Machine-learning estimates, not calculations

crystal & functional & remark & result \\
\hline
P63/mmc NiSb(10-10) on Pbca HfO2(011) & estimated r2SCAN+rVV10 & this method failed a lab check: work of separation & separation work 0.7 J m⁻² \\
ilmenite-type MgTiO3(10−14)/Ca(111) interface & estimated r2SCAN+rVV10 & this method failed a lab check: a work of adhesion's change between two substrates & ideal work of separation (W_sep) 1.32 J m⁻² \\
P-31c Ti6O(0001)/Fddd Ag2SeO4(001) junction & estimated r2SCAN+rVV10 & this method failed a lab check: work of separation & separation work 6.6 J m⁻² \\
Pa-3 PdAs2(110) on P41212 SiO2(100) & estimated r2SCAN+rVV10 & this method failed a lab check: work of separation & separation work 1.45 J m⁻² \\
Pnma TiSi(110)/Cmcm ZrSi2(010) junction & estimated r2SCAN+rVV10 & - & separation work 2.94 J m⁻² \\
I-4 Zr3Te(100)/I-42d ZnSiAs2(100) junction & estimated r2SCAN+rVV10 & this method failed a lab check: work of separation & separation work 2.54 J m⁻² \\
Pm-3m RuAl(100)/Fd-3m ScNi2(111) junction & estimated r2SCAN+rVV10 & - & separation work 4.82 J m⁻² \\
P-6m2 ZrTe(10-10)/P41212 MgAs4(100) junction & estimated r2SCAN+rVV10 & this method failed a lab check: work of separation & separation work 0.27 J m⁻² \\
Fm-3m Cu(110)/I41/a BaAu2O4(100) junction & estimated r2SCAN+rVV10 & this method failed a lab check: work of separation & separation work 2.87 J m⁻² \\
Cmcm LaRh(010) on I-43m Li3NbO4(110) & estimated r2SCAN+rVV10 & this method failed a lab check: work of separation & separation work 0.96 J m⁻² \\
Cmcm YGe3(010)/Im-3m W(100) junction & estimated r2SCAN+rVV10 & - & separation work 4.34 J m⁻² \\
Pm-3m ScPt3(111) on R-3c GaF3(0001) & estimated r2SCAN+rVV10 & this method failed a lab check: work of separation & separation work 2.22 J m⁻² \\
Pm-3m Ti3AlN(100) on P21/m HfTe3(001) & estimated r2SCAN+rVV10 & - & separation work 1.57 J m⁻² \\
I4/mcm CuAl2(101)/Cmcm YGe3(010) junction & estimated r2SCAN+rVV10 & - & separation work 2.12 J m⁻² \\
Fm-3m Pd(110) on Cmcm TiSi2(010) & estimated r2SCAN+rVV10 & - & separation work 4.36 J m⁻² \\
P63/mmc Tl(0001)/P6/mmm ZrB2(10-11) junction & estimated r2SCAN+rVV10 & - & separation work 1.62 J m⁻² \\